Surrogate-model predictions

Q: What does ML-r2SCAN+rVV10 give for a ZrSi2(010) [Cmcm]/LaZn(110) [Pm-3m] junction?
A: The ideal work of separation is 2.66 J/m^2.

Task: estimate the ML-r2SCAN+rVV10 result for a SiTe2(0001) [P-3m1]/Na2Se(111) [Fm-3m] junction (remark: this method failed a lab check: work of separation).
Answer: ideal work of separation 0.21 J/m^2

Q: What does ML-r2SCAN+rVV10 give for a ZnS(110) [F-43m]/LaTaO4(001) [P21/c] junction?
A: The ideal work of separation is 0.89 J/m^2.

Task: estimate the ML-r2SCAN+rVV10 result for a Li(100) [Im-3m]/LiPb(10-11) [R-3m] junction.
Answer: ideal work of separation 1.72 J/m^2

Q: What does ML-r2SCAN+rVV10 give for a PdGa(110) [P213]/SrN6(011) [Fddd] junction (remark: this method failed a lab check: work of separation)?
A: The ideal work of separation is 0.45 J/m^2.

Task: estimate the ML-r2SCAN+rVV10 result for Fm-3m PaN(111) on Pm-3m BaSnO3(100) (remark: this method failed a lab check: work of separation).
Answer: ideal work of separation 5.14 J/m^2

Task: estimate the ML-r2SCAN+rVV10 result for a Cu(110) [Fm-3m]/Fe2B(211) [I4/mcm] junction.
Answer: ideal work of separation 3.3 J/m^2

Q: What does ML-r2SCAN+rVV10 give for Ca(001) on Sr-ended SrVO3(001) (cubic perovskite structure) (remark: this method has passed no lab check, and failed one on pairs that react)?
A: The ideal work of separation is 0.85 J/m^2.

Q: What does ML-r2SCAN+rVV10 give for I41md TaAs(103) on P63/mmc La(0001)?
A: The ideal work of separation is 2.59 J/m^2.

Q: What does ML-r2SCAN+rVV10 give for an YB2(10-10) [P6/mmm]/YSi2(001) [I41/amd] junction?
A: The ideal work of separation is 3.45 J/m^2.

Task: estimate the ML-r2SCAN+rVV10 result for a MgB2(0001) [P6/mmm]/Ge(100) [Fd-3m] junction (remark: this method failed a lab check: work of separation).
Answer: ideal work of separation 2.43 J/m^2

Q: What does ML-r2SCAN+rVV10 give for a Cr5B3(101) [I4/mcm]/CuGaS2(101) [I-42d] junction (remark: this method failed a lab check: work of separation)?
A: The ideal work of separation is 2.98 J/m^2.

Q: What does ML-r2SCAN+rVV10 give for a CoSi(111) [P213]/BaPd(010) [Cmcm] junction?
A: The ideal work of separation is 2.18 J/m^2.

Task: estimate the ML-r2SCAN+rVV10 result for a Pt2Ge3(100) [Pnma]/Pb3O4(110) [Pbam] junction (remark: this method failed a lab check: work of separation).
Answer: ideal work of separation 1.42 J/m^2

Q: What does ML-r2SCAN+rVV10 give for a Sr2PdO3(001) [Immm]/NaHoS2(0001) [R-3m] junction?
A: The ideal work of separation is 0.81 J/m^2.

Task: estimate the ML-r2SCAN+rVV10 result for a Sn(100) [I41/amd]/ZnCr2O4(110) [Fd-3m] junction (remark: this method failed a lab check: work of separation).
Answer: ideal work of separation 1.19 J/m^2